Calculated results with some random noise added

* boron nitride (BN) in #216, Be_B-Vac_B: approximate hybrid DFT (HSE06) (remark: Be_B–v_B can rearrange into a lower defect) transition level above valence band (-1/-2) 2.52 eV
* hafnium(IV) silicate (HfSiO4) in #141, B_Si-P_Si: approximate hybrid DFT (HSE06) transition level above valence band (0/-2) 6.28 eV
* m-hafnium(IV) oxide, Ba_Hf-In_Hf: approximate hybrid DFT (HSE06) (remark: the host may rearrange around Ba_Hf–In_Hf(0); the host may rearrange around Ba_Hf–In_Hf(-1)) transition level above valence band (0/-1) 0.78 eV
* corundum (aluminum(III) oxide), Ca_Al-Mg_Al: approximate hybrid DFT (HSE06) transition level above valence band (-1/-2) 2.04 eV
* A-type lanthanum sesquioxide, F_O-Y_La: approximate hybrid DFT (HSE06) transition level above valence band (+1/-1) 5.05 eV
* β-trisilicon tetranitride, B_Si-H_i: approximate hybrid DFT (HSE06) transition level above valence band (0/-2) 3.56 eV
* fluorite calcium difluoride, O_F: approximate hybrid DFT (HSE06) (remark: the host may rearrange around O_F(+2); the host may rearrange around O_F(+1)) transition level above valence band (+2/+1) 0.45 eV
* monoclinic zirconium(IV) oxide in #14, Ca_Zr-Vac_O: approximate hybrid DFT (HSE06) (remark: the host may rearrange around Ca_Zr–v_O(+2); a lower state of Ca_Zr–v_O(+2) may be missing) transition level above valence band (+2/0) 0.84 eV
* sinoite (disilicon dinitride oxide), C_N-Vac_N: approximate hybrid DFT (HSE06) (remark: C_N–v_N can rearrange into a lower defect) transition level above valence band (-1/-2) 4.28 eV
* w-aluminium nitride, Be_Al-C_N: approximate hybrid DFT (HSE06) transition level above valence band (-1/-2) 2.97 eV
* hexagonal gallium mononitride, B_Ga-Mn_Ga: approximate hybrid DFT (HSE06) transition level above valence band (+1/0) 0.24 eV
* β-gallium sesquioxide, N_O-Zn_Ga: approximate hybrid DFT (HSE06) (remark: N_O–Zn_Ga(+6) is lower with its parts further apart; N_O–Zn_Ga(+6) may not be converged; the host may rearrange around N_O–Zn_Ga(+4)) transition level above valence band (+6/+4) 0.18 eV
* 4H-SiC in P63mc, Ti on Si's site next to interstitial H: approximate hybrid DFT (HSE06) transition level above valence band (+1/-1) 2.57 eV
* indium gallium zinc oxide (InGaZnO4) in #10, Al_Zn-Vac_O, compositionally ordered alloy: approximate hybrid DFT (HSE06) transition level above valence band (+3/+1) 2.7 eV
* HfZrO4 in Pc, vacancy of O next to a vacancy of Zr, an ordered alloy: approximate hybrid DFT (HSE06) (remark: v_O–v_Zr(-6) may not be converged) transition level above valence band (-4/-6) 5.62 eV
* MgO in Fm-3m, Al on Mg's site next to B on Mg's site: approximate hybrid DFT (HSE06) (remark: Al_Mg–B_Mg(-1) has rearranged away from the named sites; Al_Mg–B_Mg can rearrange into a lower defect) transition level above valence band (+1/-1) 5.59 eV